Predictions of a model fitted to DFT for possibly hypothetical materials.

[ML-r2SCAN meta-GGA] LaN₂OTa in P2₁/c, no. 14: shear modulus = 110 GPa
[ML-r2SCAN meta-GGA] In₃Zn₉Zr in C2/m, no. 12: shear modulus = 38 GPa
[ML-r2SCAN meta-GGA] AgSi₅Zn₆ in P4mm, no. 99: shear modulus = 36 GPa
[ML-r2SCAN meta-GGA] PtZnAl4 in P21/c: shear modulus = 56 GPa
[ML-r2SCAN meta-GGA] CrN₂S₂VZr₆ in Cmcm, no. 63: shear modulus = 94 GPa
[ML-r2SCAN meta-GGA] CuGe₇Mg₈Nd₄ in Immm, no. 71: shear modulus = 49 GPa
[ML-r²SCAN+rVV10] Cl₆K₂Si in Fm3̄m, no. 225: shear modulus = 11 GPa
[ML-r2SCAN meta-GGA] Ag₆Pd₂Sn in C2/m, no. 12: shear modulus = 30 GPa
[ML-r²SCAN+rVV10] Bi₃Cs in Pm3̄m, no. 221: shear modulus = 13 GPa
[ML-r2SCAN meta-GGA] MoNi₂Pt₂ in C2/m, no. 12: shear modulus = 106 GPa
[ML-DFT (PBEsol)] BFeHo in P4/nmm, no. 129: shear modulus = 50 GPa
[ML-r²SCAN+rVV10] Sr3SbP2 in P-3m1: shear modulus = 23 GPa